Neither calculated nor measured, every value below is a machine-learned model's estimate of what the named method would find. Some random noise has been added.

Note on B-ended aluminium diboride-type ZrB2(0001) covered first with O at 1.29 monolayer coverage and then with Pb(111) (remark: this method has passed no lab check, and failed one on pairs that react): relaxed work of adhesion with ML-estimated r2SCAN+rVV10 is about 0.96 J/m2.
If you need the total complex binding energy (summed formation energies of the neutral constituents minus that of the neutral cluster) for the TeZnV complex in Ge (Fd-3m), ML-estimated HSE06 gives about 3.6 eV.
Property: interfacial segregation energy (energy at the preferred interface site, taking the semiconductor interior as zero); system: Pd at an interstitial site placed at the Ni2In3 (relaxed from COD 1538148)-on-Si(001) interface (remark: an idealized interface); ML-estimated r2SCAN value: -1.63 eV.
The ML-estimated r2SCAN+rVV10 work of separation (relaxed separated slabs minus the joined interface, per unit area, with the impurity on its preferred side) for an overlayer of NiAl(110) on anti-CdI2-type Ta2C(01-12) with Mg at a coverage of 3/4 ML at the buried interface (remark: this method has passed no lab check, and failed one on pairs that react) is 2.1 J/m².
Based on ML-estimated HSE06, the defect-defect binding energy for a complex of Al at a site normally held by Zn and a single Sn atom replacing Zn at nearest-neighbour separation in wurtzite ZnO (remark: all defects neutral) is estimated at 0.4 eV.
[ML-estimated HSE06] The binding energy of the added interstitial for the O_i defect trapped by a complex of one vacancy and four Te on adjoining lattice sites in Si (Fd-3m) (remark: all defects neutral) is 0.9 eV.
With exchange and correlation described by ML-estimated r2SCAN, the relaxed film-substrate work of separation for the La(111)/HfC(001) (rock salt structure) interface after the addition of 1.3e15 C atoms per square centimetre (remark: not checked against measurements) is about 0.9 J/m2.
This section concerns a single Ni interstitial with S at an interstitial site as its nearest neighbour in Y2O3 (remark: all defects neutral), whose pair binding energy in ML-estimated HSE06 is 3.91 eV.
